Estimated by a model fitted to DFT

- film of AuZn(110) on orthorhombic perovskite BaTiO3(100): estimated r2SCAN+rVV10 (remark: this method failed a lab check: work of separation) work of separation 1.04 J/m²
- Pmn21 WTe2(001) on Pm-3m MgPd(110): estimated r2SCAN+rVV10 work of separation 0.99 J/m²
- film of Li(111) on Os(0001): estimated r2SCAN+rVV10 work of separation 2.72 J/m²
- interface between In(101) and B-terminated aluminium diboride-structured ScB2(11−21): estimated r2SCAN+rVV10 (remark: this method has passed no lab check, and failed one on pairs that react) work of separation 1.89 J/m²
- interface between Ga(010) and Ta-terminated ε-Fe2N-structured Ta2N(10−11): estimated r2SCAN+rVV10 (remark: this method has passed no lab check, and failed one on pairs that react) work of separation 3.83 J/m²
- Fm-3m Pt(100) on P42/ncm AuI(001): estimated r2SCAN+rVV10 (remark: this method failed a lab check: work of separation) work of separation 0.89 J/m²
- film of hexagonal NbN(10-10) on NiSb(10-11): estimated r2SCAN+rVV10 work of separation 2.06 J/m²
- film of YbIn(111) on NbAu2(10-10): estimated r2SCAN+rVV10 work of separation 3.2 J/m²
- film of WSi2(110) on RuO2(100): estimated r2SCAN+rVV10 work of separation 2.98 J/m²
- R-3m PdCoO2(01-12) on Pnma LaLuO3(100): estimated r2SCAN+rVV10 (remark: this method failed a lab check: work of separation) work of separation 1.4 J/m²
- film of Nb3Se4(10-10) on Fe(111): estimated r2SCAN+rVV10 work of separation 2.33 J/m²
- film of Ru(0001) on Ca4As2O(001): estimated r2SCAN+rVV10 (remark: this method failed a lab check: work of separation) work of separation 1.68 J/m²
- film of CaAg(111) on hexagonal NbN(10-12): estimated r2SCAN+rVV10 work of separation 3.09 J/m²
- R32 Ni3S2(10-11) on I41/amd Sn(101): estimated r2SCAN+rVV10 work of separation 1.08 J/m²
- P63/mmc TiSe(10-10) on Pnma NiSi(001): estimated r2SCAN+rVV10 work of separation 1.66 J/m²
- film of TaB(010) on CaI2(0001): estimated r2SCAN+rVV10 (remark: this method failed a lab check: work of separation) work of separation 0.34 J/m²
- film of CoSn2(101) on KLaTe2(11-20): estimated r2SCAN+rVV10 (remark: this method failed a lab check: work of separation) work of separation 0.72 J/m²
- film of Ti2O(10-10) on LaMg(111): estimated r2SCAN+rVV10 work of separation 2.85 J/m²
- film of cubic CuI(100) on LaCuO2(01-12): estimated r2SCAN+rVV10 work of separation 0.61 J/m²
- film of Ti(0001) on PdCu3(111): estimated r2SCAN+rVV10 work of separation 4.31 J/m²
- film of NdCd(110) on trigonal GeO2(10-10): estimated r2SCAN+rVV10 (remark: this method failed a lab check: work of separation) work of separation 3.24 J/m²
- film of GdScO3(100) on LaN(100): estimated r2SCAN+rVV10 work of separation 1.01 J/m²
- film of Sc2S3(001) on CaMg2As2(0001): estimated r2SCAN+rVV10 work of separation 0.79 J/m²
- P-6m2 ZrTe(10-10) on Fm-3m ScSb(100): estimated r2SCAN+rVV10 work of separation 0.34 J/m²
- film of WSi2(101) on MgPdF6(0001): estimated r2SCAN+rVV10 (remark: this method failed a lab check: work of separation) work of separation 4.4 J/m²
- F-43m LiZnN(110) on P3121 GeO2(01-11): estimated r2SCAN+rVV10 work of separation 1.83 J/m²
- Fm-3m Ag(111) on Pnma BaCl2(001): estimated r2SCAN+rVV10 (remark: this method failed a lab check: work of separation) work of separation 0.49 J/m²
- film of AuSn(10-10) on ZrTe3(001): estimated r2SCAN+rVV10 work of separation 0.56 J/m²
- film of Lu(0001) on KBrO3(11-20): estimated r2SCAN+rVV10 (remark: this method failed a lab check: work of separation) work of separation 8.55 J/m²
- film of Ir(110) on cubic GeTe(100): estimated r2SCAN+rVV10 (remark: this method failed a lab check: work of separation) work of separation 2.97 J/m²
- film of MnIr(112) on VRh3(100): estimated r2SCAN+rVV10 work of separation 4.73 J/m²
- film of Pd4S(100) on CdCN2(11-20): estimated r2SCAN+rVV10 (remark: this method failed a lab check: work of separation) work of separation 1.29 J/m²